A fitted model's guesses for known or invented materials (not simulated directly):

single-layer GaSe on a RuAl (110) electrode / ML-r2SCAN+rVV10 / energy per unit area to separate the interface into unrelaxed slabs 1.1 J/m^2